* Nb$_{3}$Pb/4H-SiC(000-1) metal-semiconductor junction: ML-r2SCAN with HSE06 band edges (remark: this method failed a lab check) n-type barrier height 1.75 eV
* Nb3Rh on α-Ga2O3(0001): ML-r2SCAN with HSE06 band edges (remark: this method failed a lab check) n-type barrier height 0.39 eV